{"formula": "SrMg3W6Si8", "sg": "P1", "xc": "ML-DFT-r2SCAN", "K0 [GPa]": 151}
{"formula": "CsNaTlSb", "sg": "No. 160", "xc": "ML-r²SCAN+rVV10", "K0 [GPa]": 16.2}
{"formula": "Mg2Ir12Si7", "sg": "No. 174", "xc": "ML-DFT-r2SCAN", "K0 [GPa]": 239}
{"formula": "La3InS6", "sg": "No. 148", "xc": "ML-r²SCAN+rVV10", "K0 [GPa]": 64}
{"formula": "Mn3Al18PRh16", "sg": "No. 1", "xc": "ML-DFT-r2SCAN", "K0 [GPa]": 182}
{"formula": "Ba2NiIrO6", "sg": "No. 47", "xc": "ML-DFT-r2SCAN", "K0 [GPa]": 129}
{"formula": "TiV4Te12Rh", "sg": "No. 12", "xc": "ML-r²SCAN+rVV10", "K0 [GPa]": 33.1}
{"formula": "NbPt2", "sg": "No. 71", "xc": "ML-DFT-r2SCAN", "K0 [GPa]": 269}
{"formula": "NbCrNi2", "sg": "No. 70", "xc": "ML-DFT-r2SCAN", "K0 [GPa]": 183}
{"formula": "Ba8Sb7O24", "sg": "No. 12", "xc": "ML-DFT-r2SCAN", "K0 [GPa]": 128}
{"formula": "Ca2SnSiO4IBr", "sg": "No. 14", "xc": "ML-r²SCAN+rVV10", "K0 [GPa]": 35.8}
{"formula": "AlIn2P", "sg": "No. 156", "xc": "ML-DFT-r2SCAN", "K0 [GPa]": 52}
{"formula": "C6H2O2Cl4·3H2O", "sg": "No. 2", "xc": "ML-r²SCAN+rVV10", "K0 [GPa]": 14.6}
{"formula": "C4H4O4Pb", "sg": "No. 14", "xc": "ML-r²SCAN+rVV10", "K0 [GPa]": 27.2}
{"formula": "Ta3GaN", "sg": "No. 221", "xc": "ML-DFT-r2SCAN", "K0 [GPa]": 240}
{"formula": "HfPtP", "sg": "Pnma", "xc": "ML-DFT-r2SCAN", "K0 [GPa]": 199}
{"formula": "BaSrAu", "sg": "No. 156", "xc": "ML-r²SCAN+rVV10", "K0 [GPa]": 15.6}
{"formula": "Cs2TeO2F4", "sg": "C2/m", "xc": "ML-DFT-r2SCAN", "K0 [GPa]": 23.1}
{"formula": "SrGe6", "sg": "No. 38", "xc": "ML-r²SCAN+rVV10", "K0 [GPa]": 60}
{"formula": "Ca3PbMo4O16", "sg": "No. 81", "xc": "ML-r²SCAN+U", "K0 [GPa]": 82}
{"formula": "WPbF6", "sg": "R-3", "xc": "ML-r²SCAN+U", "K0 [GPa]": 18.4}
{"formula": "Zr6In4C3H2", "sg": "No. 160", "xc": "ML-DFT-r2SCAN", "K0 [GPa]": 116}
{"formula": "ScCoGa4", "sg": "No. 63", "xc": "ML-DFT-r2SCAN", "K0 [GPa]": 105}
{"formula": "Y10Zr2Ga4Cu3Ir3", "sg": "P21/m", "xc": "ML-DFT-r2SCAN", "K0 [GPa]": 82}